## Y9C4O2 in P-3c1, (10-14) surface
ML-BEEF-vdW, on RPBE's structures results
BEEF-vdW hydrogen adsorption energy E_ads: -1.10 eV

## AgZn2Mg9Y3(001) in No. 15
ML-RPBE results
S adsorption energy (RPBE): -2.69 eV

## Zn6VTi(10-11) in No. 187
ML-BEEF-vdW, on RPBE's structures results
BEEF-vdW oxygen adsorption energy E_ads: -1.53 eV

## PtCo(0001) in No. 166
ML-r²SCAN results
hydrogen adsorption energy calculated with the r²SCAN functional: -0.20 eV

## IrTa3C(010) in No. 63
ML-r²SCAN results
hydrogen adsorption energy calculated with the r²SCAN functional: -1.01 eV

## Cu8Co(321) in No. 139
ML-RPBE results
OH adsorption energy (RPBE): -0.02 eV

## CoTmGe2(010) in No. 63
ML-r²SCAN results
energy of adsorption of HCOO (r²SCAN meta-GGA): -2.80 eV

## LiBe4P3 in I4mm, (110) surface
an ML model of the study of adsorption in HSE06+D4 (starting from r2SCAN+rVV10's structures) results
HSE06+D4 adsorption energy of sulfur: -0.56 eV

## RhYO3 in R-3c, (10-14) surface
ML-RPBE results
N adsorption energy (RPBE): 0.57 eV

## Ti4MgN5(010) in No. 71
ML-RPBE results
CO adsorption energy (RPBE): -0.34 eV

## Au2Ca6N(100) in No. 14
ML-r²SCAN results
hydrogen adsorption energy calculated with the r²SCAN functional: -0.79 eV

## VTa2B4(102) in No. 24
ML-r²SCAN results
nitrogen adsorption energy calculated with the r²SCAN functional: -1.74 eV